Surrogate-model predictions

At the surrogate HSE06 level, interstitial Ag diffusion in Ge (space group Fd-3m) (diamond-cubic, charge +2) shows a migration barrier of 0.43 eV.
According to ML-HSE06, Ge substituting for Al paired with Nb at an Al site in α-Al2O3 has a binding energy of the neutral pair of 0.98 eV.
At the ML-estimated HSE06 level, substitutional B on the C site in the first coordination shell of one Cu atom in an interstitial position in 4H-SiC shows a neutral-state association energy of 3.32 eV.
At the ML-HSE06 level, a Sc atom occupying a Ga site next to substitutional Te on the As sublattice in zinc-blende GaAs shows a binding energy with the Fermi level at mid-gap of 0.09 eV.
According to ML-predicted HSE06, the Al_Si substitutional defect directly beside substitutional La on the Si site in beta-Si3N4 (space group P63/m) has a binding energy with the Fermi level at the valence band's top of 0.62 eV.
According to ML-predicted HSE06, C on O's site next to Se on O's site in monoclinic ZrO2 (remark: shallow levels aren't counted) has a thermodynamic charge transition level (0/-2) from the valence band of 3.46 eV.
According to ML-estimated HSE06, a substitutional C impurity at the O site adjacent to the vanadium interstitial in α-quartz silicon(IV) oxide (space group P3₂21) (remark: shallow levels aren't counted) has a transition level above valence band (+4/+3) of 0.34 eV.
At the ML-predicted HSE06 level, the La_Ga-O_i complex in β-Ga2O3 (remark: shallow levels aren't counted) shows a transition level above valence band (+1/0) of 1.48 eV.